Estimated by a model fitted to DFT

With ML-predicted HSE06, we obtain for calcium at a zirconium site beside carbon in place of one oxygen atom in HfZrO4 (Pc) (an ordered alloy) (remark: shallow levels aren't counted) a thermodynamic charge transition level (-2/-4) from the valence band of 3.74 eV.
With ML-estimated r2SCAN, we obtain for Bi migration by the vacancy mechanism in ZrN (Fm-3m) (rock-salt, on N's site, paired with a vacancy of N) a kinetic barrier to long-range diffusion of 4.09 eV.
Calculations on a Ni_i interstitial beside a Co atom at an interstitial site in c-Si with ML-predicted HSE06 yield a binding energy at E_F = the conduction band's bottom of 0.18 eV.
Calculations on the 1NN complex of La occupying one Ga site with the K-on-Ga substitution in wurtzite GaN (P63mc) with surrogate HSE06 yield a binding energy (Fermi level at the conduction band's bottom) of 0.19 eV.
Calculations on mobile interstitial Pd with charge +2 in Cu2O (cuprite) with ML-estimated r2SCAN yield a migration barrier of 0.87 eV.
With ML-predicted HSE06, we obtain for a nearest-neighbor pair of a Fe_i interstitial and Sc substituting for Hf in monoclinic HfO2 (P21/c) a binding energy (attraction positive) for Sc_Hf(-1) + Fe_i(-2) → Sc_Hf–Fe_i(-3) of -0.1 eV.
With ML-estimated HSE06, we obtain for an interstitial vanadium atom adjacent to substitutional Sn in C (carbon) (Fd-3m) (remark: shallow levels aren't counted) a transition level ε(+1/0) measured from the VBM of 3.35 eV.
Calculations on As on O's site next to interstitial Fe in rutile GeO2 with ML-HSE06 yield an energy released by the reaction As_O(0) + Fe_i(+2) → As_O–Fe_i(+2) of 1.05 eV.
Calculations on the nearest-neighbour pair of one Na atom in an interstitial position and Ag occupying one Ga site in beta-Ga2O3 with ML-predicted HSE06 (remark: shallow levels aren't counted) yield a 0/-1 level relative to the VBM of 1.45 eV.
Calculations on the nearest-neighbour pair of Zr on the Zn sublattice and Ta at a site normally held by Zn in ZnTe (F-43m) with ML-HSE06 yield a binding energy of the neutral pair of 0.33 eV.
With ML-r2SCAN, we obtain for the Nb interstitial in charge state +3 in SiC (F-43m) (3C) an energy barrier for diffusion (excluding formation) of 2.31 eV.
Calculations on the Ag_Zn-F_i pair in zinc-blende ZnSe with ML-predicted HSE06 (remark: shallow levels aren't counted) yield a transition level for 0/-1 relative to the VBM of 0.43 eV.